Rough figures, taken from calculations and perturbed at random

α-Al2O3 (R-3c), C_Al-Ga_Al pair by approximate HSE06 (remark: C_Al–Ga_Al(-4) has rearranged away from the named sites; the host may rearrange around C_Al–Ga_Al(-4); C_Al–Ga_Al(-4) may not be converged; C_Al–Ga_Al(-5) can rearrange into a lower defect; C_Al–Ga_Al(-5) has rearranged away from the named sites; the host may rearrange around C_Al–Ga_Al(-5); some electrons of C_Al–Ga_Al(-5) may be the host's own; C_Al–Ga_Al(-5) may not be converged) → ε(-4/-5) referenced to the valence band edge 7.55 eV